Surrogate-model predictions

| Crystal | Case | Method | Result |
|---|---|---|---|
| monoclinic HfO2 | Cu_i interstitial beside an extra, interstitial copper atom | estimated HSE06 | association energy for Cu_i(-1) + Cu_i(-1) → Cu_i–Cu_i(-2) 0.46 eV |
| zinc-blende SiC | Cl_C substitution next to a S atom occupying a C site | ML-predicted HSE06 | binding energy for Cl_C(+3) + S_C(+2) → Cl_C–S_C(+5) -2.46 eV |